Estimates for ideal, clean interfaces

Formula, Method, Remark, Result
Ag3Sn (100) [Pmmn]/SrF2 (110) [Fm-3m] junction, ML-predicted r2SCAN+rVV10, this method failed a lab check: work of separation, work per unit area to separate the interface into two free surfaces 0.42 J/m2
P42/mnm Ti2N(210) on C2/m Al2O3(100), ML-predicted r2SCAN+rVV10, this method failed a lab check: work of separation, work per unit area to separate the interface into two free surfaces 1.67 J/m2
TaN (10-10) [P-6m2]/ScB2 (11-20) [P6/mmm] junction, ML-predicted r2SCAN+rVV10, -, work per unit area to separate the interface into two free surfaces 2.58 J/m2
Ag (100) [Fm-3m]/Sr2NBr (0001) [R-3m] junction, ML-predicted r2SCAN+rVV10, this method failed a lab check: work of separation, work per unit area to separate the interface into two free surfaces 0.43 J/m2
TbZn (110) [Pm-3m]/Zr5Al3C (10-10) [P63/mcm] junction, ML-predicted r2SCAN+rVV10, -, work per unit area to separate the interface into two free surfaces 2.42 J/m2
LaSn3 (100) [Pm-3m]/InBi (001) [P4/nmm] junction, ML-predicted r2SCAN+rVV10, -, work per unit area to separate the interface into two free surfaces 0.95 J/m2
Pt(111) on MgSiN2(100) (β-NaFeO2 structure), ML-predicted r2SCAN+rVV10, this method failed its lab check, reversible work per unit area to separate the interface into two free surfaces 2.5 J/m2
SrZrO3 (010) [Pnma]/MgO (100) [Fm-3m] junction, ML-predicted r2SCAN+rVV10, -, work per unit area to separate the interface into two free surfaces 2.02 J/m2
BaSnF6 (10-10) [R-3]/PtS (101) [P42/mmc] junction, ML-predicted r2SCAN+rVV10, -, work per unit area to separate the interface into two free surfaces 0.5 J/m2
I-42d MgGeAs2(110) on I-42d CdSnP2(110), ML-predicted r2SCAN+rVV10, -, work per unit area to separate the interface into two free surfaces 1.51 J/m2
MgAu (111) [Pm-3m]/Pd13Te3 (111) [Fd-3m] junction, ML-predicted r2SCAN+rVV10, -, work per unit area to separate the interface into two free surfaces 3.26 J/m2
YPO4 (100) (zircon structure)–Ag (111) interface, ML-predicted r2SCAN+rVV10, this method failed a lab check: a work of adhesion's change between two substrates, reversible work per unit area to separate the interface into two free surfaces 0.66 J/m2
Al (111) [Fm-3m]/TiH2 (101) [I4/mmm] junction, ML-predicted r2SCAN+rVV10, -, work per unit area to separate the interface into two free surfaces 1.75 J/m2
CeO2 (111) [Fm-3m]/NaF (100) [Fm-3m] junction, ML-predicted r2SCAN+rVV10, -, work per unit area to separate the interface into two free surfaces 0.49 J/m2
Pmmn Ag3Sn(001) on Fd-3m PrMg2(100), ML-predicted r2SCAN+rVV10, -, work per unit area to separate the interface into two free surfaces 2.07 J/m2
LiPd (0001) [P-6m2]/GeTe (111) [Fm-3m] junction, ML-predicted r2SCAN+rVV10, this method failed a lab check: work of separation, work per unit area to separate the interface into two free surfaces 1.44 J/m2
PdCoO2 (0001) [R-3m]/Sc2C (01-11) [P-3m1] junction, ML-predicted r2SCAN+rVV10, -, work per unit area to separate the interface into two free surfaces 5.45 J/m2
Fm-3m NbC(100) on F-43m CdSe(110), ML-predicted r2SCAN+rVV10, this method failed a lab check: work of separation, work per unit area to separate the interface into two free surfaces 0.7 J/m2
F-43m BP(100) on F-43m CdSe(100), ML-predicted r2SCAN+rVV10, -, work per unit area to separate the interface into two free surfaces 2.04 J/m2
Ir3Si4 (100) [Pnma]/BaSrTi2O6 (110) [I4mm] [perovskite (100)] junction, ML-predicted r2SCAN+rVV10, this method failed a lab check: work of separation, work per unit area to separate the interface into two free surfaces 1.93 J/m2
Yb (110) [Fm-3m]/In4Sn3O12 (100) [P-1] junction, ML-predicted r2SCAN+rVV10, this method failed a lab check: work of separation, work per unit area to separate the interface into two free surfaces 3.06 J/m2
Ti2N (111) (anti-rutile structure)–CuPd (110) interface, ML-predicted r2SCAN+rVV10, "this method has passed no lab check, and failed one on pairs that react", reversible work per unit area to separate the interface into two free surfaces 3.31 J/m2
BaPd (010) [Cmcm]/Ag (100) [Fm-3m] junction, ML-predicted r2SCAN+rVV10, -, work per unit area to separate the interface into two free surfaces 1.17 J/m2
PaIr3 (110) [Pm-3m]/Sn (100) [I41/amd] junction, ML-predicted r2SCAN+rVV10, -, work per unit area to separate the interface into two free surfaces 3.61 J/m2